Neural-network predictions for known or invented materials

Calculations on a neutral Ba vacancy in Ba7V2Cu14O33 [P2] (Ba-rich) with ML-r2SCAN yield a ΔM_tot of 0.2 μB.
Calculations on a neutral Ir vacancy in Ir3Ga7 [Im-3m] (Ir-rich) with ML-r2SCAN yield a ΔM_tot of 0.0 μB.